Estimates for ideal, clean interfaces

1. CoAl(110)/Zr-terminated 211 MAX-type Zr₂SnC(0001): surrogate r²SCAN+rVV10 (remark: this method has passed no lab check, and failed one on pairs that react) work of separation 4.2 J/m²
2. GeS(001) covered by SrO(100): surrogate r²SCAN+rVV10 work of separation 0.4 J/m²